compound	symmetry	system	functional	frequency below which phonons contribute 90% of κ_L [cm⁻¹]
Sr3La2FeO6	C2/m	at 300 K	ML-r2SCAN+U	149
BaZn2(CO3)2F2	Cmcm	at 300 K	ML-r2SCAN meta-GGA	168
Ba₂N₄NaRe	P2₁/m	T = 300 K	ML-r2SCAN meta-GGA	149
Fe₆Mn₃O₁₈W	C2/m	T = 300 K	ML-r2SCAN meta-GGA	190
MgSe₂SnTe₂Tl₂	C2	T = 300 K	ML-r2SCAN+rVV10	109
Al2Ga6Te3S9	P2	at 300 K	ML-r2SCAN meta-GGA	73.0
H₄LaN₇	P4₂/mbc	T = 300 K	ML-r2SCAN meta-GGA	122
NY	Fm3̄m	T = 300 K	ML-r2SCAN meta-GGA	292
B₂CaTe₄	Cccm	T = 300 K	ML-r2SCAN meta-GGA	139
Ge₂SiSn	I4̄2d	T = 300 K	ML-r2SCAN meta-GGA	99
CoO₆Se₂Sr	C2/c	T = 300 K	ML-r2SCAN meta-GGA	153
Ba₄FeO₈Ta	Pbcm	T = 300 K	ML-r2SCAN meta-GGA	190
distorted antiperovskite AsCa₃N	-	T = 300 K	ML-r2SCAN meta-GGA	342
Ga₂LuO₆Sc	Pnma	T = 300 K	ML-r2SCAN meta-GGA	205
CaO₆SnTi	P3̄1c	T = 300 K	ML-r2SCAN meta-GGA	160
Ca₅N₆Si₂	C2/c	T = 300 K	ML-r2SCAN meta-GGA	395
F₇InSi	P2₁	T = 300 K	ML-r2SCAN meta-GGA	314
Ga₂Po₄Ra	P4/nbm	T = 300 K	ML-r2SCAN+rVV10	67.7
Al11O15N	P1	at 300 K	ML-r2SCAN meta-GGA	266
Ho2V2Cu2SbAs3O12	P4mm	at 300 K	ML-r2SCAN meta-GGA	222
S₈Se₃Tc	Amm2	T = 300 K	ML-r2SCAN+rVV10	133
MgBe3TeSe3	P63mc	at 300 K	ML-r2SCAN+rVV10	139
Ti2Ni2GaBi	I-42d	at 300 K	ML-r2SCAN meta-GGA	116
AsCr₂O₁₂V	I222	T = 300 K	ML-r2SCAN meta-GGA	237